Surrogate-model predictions for possibly hypothetical materials.

[ML-r2SCAN meta-GGA] SrInHRuO6 [No. 1], (0 0 1) surface plane: ionization potential = 5.42 eV
[ML-r2SCAN+rVV10] a-Ge36In14Se50 (remark: a learned potential made the glass): formation energy E_f = -0.23 eV atom⁻¹
[ML-r2SCAN meta-GGA] Mg3Si on top of a-Al2O3 (remark: a learned potential made the glass): unrelaxed Wad = 1.84 J/m^2
[ML-r2SCAN meta-GGA] Ni3Cd2Al2 [No. 139]: formation energy from the elements = -0.34 eV atom⁻¹